Machine-learning estimates, not calculations

At the ML-predicted HSE06 level, yttrium migration by the vacancy mechanism in SiC (F-43m) (3C, on Si's site, paired with a vacancy of Si, charge +1) shows a diffusion barrier of 6.58 eV.

At the surrogate HSE06 level, vanadium in an interstitial position adjacent to nickel in an interstitial position in hafnium silicate (HfSiO4) (I41/amd, no. 141) shows a binding energy (positive if they attract) (Ni_i(0) + vanadium_i(+1) → Ni_i–vanadium_i(+1)) of 0.76 eV.

At the ML-predicted HSE06 level, a nearest-neighbor pair of a Li_i interstitial and a Cr atom at an interstitial site in diamond cubic Si (Fd-3m) shows a binding energy (positive if they attract) (between neutral defects) of 0.34 eV.

At the ML-predicted HSE06 level, the nearest-neighbour pair of one Cu atom in an interstitial position and the Be_C substitutional defect in C (Fd-3m) (remark: shallow levels aren't counted) shows a location of ε(+1/0) above the valence band edge of 0.56 eV.

According to ML-HSE06, one Lu atom in place of a host Ga atom and the P-on-Ga substitution side by side in β-Ga2O3 (C2/m) has a pair binding energy at total charge 0 of 0.34 eV.

At the ML-HSE06 level, the Y_Be-Y_Be complex in wurtzite BeO shows a binding energy for E_F pinned at the valence band's top of -0.59 eV.

According to estimated HSE06, a nearest-neighbor pair of selenium substituting for nitrogen and substitutional germanium on the boron sublattice in h-BN (P63/mmc) has an equilibrium binding energy at the conduction band's bottom of 1.32 eV.

According to ML-estimated HSE06, the Sn-on-Ge substitution immediately neighbouring a single Pt atom replacing Ge in zinc-blende SiGe (an ordered alloy) has a neutral complex dissociation energy of 0.14 eV.